Estimated by a model fitted to DFT

- P4mm BaTiO3(110) on R3m MoS2(0001): ML-estimated r2SCAN+rVV10 work of separation (WoS) 0.37 J m⁻²
- C2/c NdB3O6(10-1) on P4/nmm LaSF(101): ML-estimated r2SCAN+rVV10 work of separation (WoS) 0.65 J m⁻²
- CuAu3(110) grown on AlAs(110): ML-estimated r2SCAN+rVV10 (remark: this method failed a lab check: work of separation) work of separation (WoS) 1.81 J m⁻²
- HgCdTe2(100) [zincblende (110)] grown on CsH(100): ML-estimated r2SCAN+rVV10 work of separation (WoS) 0.25 J m⁻²
- Cr3C2(001) grown on NaCl(100): ML-estimated r2SCAN+rVV10 (remark: this method failed a lab check: work of separation) work of separation (WoS) 0.53 J m⁻²
- PtGe2(010) grown on NbIr3(100): ML-estimated r2SCAN+rVV10 work of separation (WoS) 3.63 J m⁻²
- P4/mmm TaRu(110) on Fm-3m NdTe(100): ML-estimated r2SCAN+rVV10 work of separation (WoS) 2.28 J m⁻²
- P6422 TaSi2(10-11) on P4/mmm PdHg(101): ML-estimated r2SCAN+rVV10 work of separation (WoS) 2.55 J m⁻²
- MgF2(100) grown on Si(110): ML-estimated r2SCAN+rVV10 work of separation (WoS) 0.61 J m⁻²
- TmIn3(110) grown on NdPO4(001): ML-estimated r2SCAN+rVV10 (remark: this method failed a lab check: work of separation) work of separation (WoS) 1.33 J m⁻²
- Re(0001) grown on NbC(100): ML-estimated r2SCAN+rVV10 work of separation (WoS) 3.68 J m⁻²
- LaRu2(111) grown on cubic GaN(111)A: ML-estimated r2SCAN+rVV10 (remark: this method failed a lab check: work of separation) work of separation (WoS) 3.24 J m⁻²